ML estimates for known or invented materials (not first-principles results)

compound	symmetry	theory	vibrational zero-point energy [meV per atom]
cubic InTiZn₂	#225	ML-DFT (r2SCAN)	27.5
U2NiC2	I4/mmm	ML-DFT (r2SCAN)	47.1
cubic BiK₃O₃	#217	ML-DFT (r2SCAN)	39.6
AuCuPO4	I-4	ML-DFT (r2SCAN)	76
rhombohedral CoCrO₃	#167	ML-r²SCAN+U	83
monoclinic As₂H₄HgO₄	#15	ML-r²SCAN+rVV10	131
Li3TbVAs9O28	Cc	ML-DFT (r2SCAN)	79
InSiTe	R-3m	ML-r²SCAN+rVV10	32.2
triclinic stannic iodate	#2	ML-r²SCAN+rVV10	65.0
rhombohedral STe₄Zn₅	#160	ML-r²SCAN+rVV10	26.3
cubic CoMoTb₃	#221	ML-DFT (r2SCAN)	20.3
orthorhombic Ba₃O₅Te	#71	ML-DFT (r2SCAN)	42.5
monoclinic Ca₂CoO₆Sb	#11	ML-r²SCAN+U	63.1
orthorhombic F₄MoO₂Rb₂	#40	ML-DFT (r2SCAN)	50.7
monoclinic Co₃H₂K₂O₁₀V₂	#12	ML-r²SCAN+U	93
DyO(OH)	P21/m	ML-DFT (r2SCAN)	118